{"formula": "W (110)/NaF (110) interface", "xc": "ML-r2SCAN+rVV10", "remark": "this method failed a lab check", "ideal work of separation [J/m2]": 0.78}
{"formula": "hexagonal Ce7Pt3 (10-10) surface", "sg": "P6_3mc", "xc": "ML-RPBE", "RPBE adsorption energy of CO [eV]": -2.33}
{"formula": "SrZrO3/KNbO3 on SrTiO3(001)", "xc": "an ML model of a dielectric-dependent hybrid with spin–orbit coupling", "remark": "this method failed a lab check", "conduction band lineup (KNbO3 measured from SrZrO3) [eV]": -2.63}
{"formula": "SiAs2", "sg": "Pnma", "xc": "ML-r2SCAN+rVV10", "hole effective mass m_p* [mₑ]": 0.55}